Surrogate-model predictions

Compound	Space group	Case	Theory	Result
rutile SnO2	-	B on Sn's site next to Li on Sn's site	ML-HSE06	complex binding energy, B_Sn(-1) + Li_Sn(-1) → B_Sn–Li_Sn(-2) 0.8 eV
rock-salt MgO	-	complex of the Cr_i defect and F occupying one O site at nearest-neighbour separation	estimated HSE06	binding energy (positive if they attract) (Fermi level at the conduction band's bottom) 0.69 eV
zinc-blende GaSb	-	interstitial Fe beside substitutional Fe on the Ga sublattice	surrogate HSE06	stabilization energy of the pair in Fe_Ga(-1) + Fe_i(0) → Fe_Ga–Fe_i(-1) 0.21 eV
zinc-blende GaAs	-	K atom at an interstitial site paired with interstitial Na	surrogate HSE06	binding energy associated with K_i(+1) + Na_i(+1) + 2 e⁻ → K_i–Na_i(0) -0.07 eV
monoclinic ZrO2	-	nearest-neighbour pair of the Zr vacancy and the Y-on-Zr substitution	ML-predicted HSE06	equilibrium binding energy at the host's own trapped hole's level -0.1 eV
ferroelectric orthorhombic HfO2	-	In on the Hf sublattice in the first coordination shell of a single O vacancy	estimated HSE06	binding energy for E_F pinned at mid-gap 0.93 eV
zinc-blende InP	-	interstitial Li with Zn substituting for In as its nearest neighbour	estimated HSE06	energy lowering upon pairing, Zn_In(-1) + Li_i(+1) → Zn_In–Li_i(0) 0.45 eV
alpha-Al2O3	-	S_O-V_Al complex	ML-estimated HSE06	binding energy for S_O(0) + v_Al(-3) → S_O–v_Al(-3) 1.02 eV
InGaZnO4	P2/m	Nb on the Ga sublattice directly beside an empty In lattice site, an ordered alloy	ML-predicted HSE06	binding energy (positive if they attract) (Nb_Ga(+2) + v_In(0) → Nb_Ga–v_In(+2)) 0.32 eV
Hf0.5Zr0.5O2 in hafnia's polar orthorhombic form, with Hf and Zr in alternate (001) planes	-	nearest-neighbour pair of Ti occupying one Hf site and the Mn-on-Hf substitution	ML-HSE06	neutral complex dissociation energy 0.12 eV
antiferrodistortive SrTiO3	-	Zr at a site normally held by Ti paired with Zr on the Sr sublattice at nearest-neighbour distance	ML-predicted HSE06	E_B (neutral) 0 eV
bulk 2H-WS2	-	La occupying one W site next to Re on the W sublattice	ML-HSE06	binding energy at E_F = the valence band's top 0.39 eV